Surrogate-model predictions

Crystal; Theory; Work of separation [J/m²]
IrSi (011) on top of Pt2Ge (10-10); surrogate r2SCAN+rVV10; 2.97
BaAgP (0001) on top of YOF (0001); surrogate r2SCAN+rVV10; 0.36